Source of all values: a machine-learned model estimating the named method's output, not calculations or measurements. Some random noise has been added.

When the Re(0001)/VB(111) stack with Cl at a coverage of 0.88 ML between the layers (remark: not checked against measurements) is treated with ML-DFT-r2SCAN, the relaxed separation energy per unit area is 2.11 J/m^2.
Within the ML-DFT-r2SCAN approximation, the relaxed film-substrate work of separation for the Na(110)/rock salt-structured TaN(001) interface with 1.7 Cl atoms per square nanometre (remark: not checked against measurements) takes the value about 0.38 J/m^2.
The ML-DFT-r2SCAN data give the relaxed separation energy per unit area for the Re(0001)/AlN(11-20) interface after the addition of a sheet density of 8.7e14 Al atoms per cm² (remark: not checked against measurements) as 2.1 J/m^2.
The ML-r2SCAN+rVV10 functional places the relaxed separation energy per unit area for the Os(0001)/ε-TaN-structured TaN(10-11) interface with Cl at a dose of 5.4e14 cm^-2 (remark: this method has passed no lab check, and failed one on pairs that react) at 0.32 J/m^2.
ML-r2SCAN+rVV10 puts the relaxed separation work (lower of the values for leaving the impurity on the film or on the substrate) for PtCoO2(01-12) covered first with 1.4e15 atoms/cm² of P and then with Au(001) (remark: this method has passed no lab check, and failed one on pairs that react) at about 1.79 J/m^2.
For reference, the ML-r2SCAN+rVV10 work of separation after relaxation for TiN(001) on TaN-terminated Ta2N(11-21) with 1.4e15 atoms/cm² of Ti trapped beneath the film (remark: this method has passed no lab check, and failed one on pairs that react) is 3.5 J/m^2.
ML-r2SCAN+rVV10 predicts the relaxed separation work for a layer of Os(0001) on a substrate of PbF2(110) with O at an areal density of 5.1 nm^-2 sandwiched between them (remark: this method failed a lab check: a work of adhesion's change between two substrates) to be 0.5 J/m^2.
The ML-DFT-r2SCAN data give the relaxed interfacial work of separation for Ag(111) on rock salt-structured TaN(001) with 5.7 atoms/nm² of B trapped beneath the film (remark: not checked against measurements) as 1.6 J/m^2.
The relaxed separation work for the Au(111)/LiTaO3(10-10) interface after the addition of S at a coverage of 3/4 ML (remark: not checked against measurements), according to ML-DFT-r2SCAN, is about 0.1 J/m^2.
With ML-DFT-r2SCAN, the impurity-modified work of separation for Ag(111)/baddeleyite-structured HfO2(001) with 6.3 O atoms per square nanometre between film and substrate (remark: not checked against measurements) is about 1.1 J/m^2.
Note that the ML-DFT-r2SCAN work of separation after relaxation for the Sn(100)/Hf-terminated HfB2(0001) interface with 0.60 ML of C (remark: not checked against measurements) is about 2.4 J/m^2.
The ML-DFT-r2SCAN prediction for the work of separation (relaxed separated slabs minus the joined interface, per unit area, with the impurity on its preferred side) of Cu(111) on Zr-terminated ZrB2(0001) with 3.3 N atoms per square nanometre trapped beneath the film (remark: not checked against measurements) is 2.8 J/m^2.
ML-r2SCAN+rVV10 puts the relaxed film-substrate work of separation for Ir(001) on Bi2O3(010) with 2.5 atoms/nm² of F trapped beneath the film (remark: this method failed a lab check: a work of adhesion's change between two substrates) at about 1.3 J/m^2.
